Q: What does ML-r2SCAN give for Tl3Mg2F7 (I4/mmm)?
A: The estimated bandgap energy is 4.2 eV.

Q: What does ML-r²SCAN+rVV10 give for VF5 (Pnma)?
A: The estimated bandgap energy is 3.4 eV.

Q: What does ML-r2SCAN give for the iron platinum germanide Fe<sub>12</sub>Pt<sub>2</sub>Ge<sub>7</sub> (P-6)?
A: The estimated bandgap energy is 0.0 eV.

Q: What does ML-r2SCAN give for Ru<sub>8</sub>GeGa<sub>15</sub> (I4mm)?
A: The estimated bandgap energy is 0.0 eV.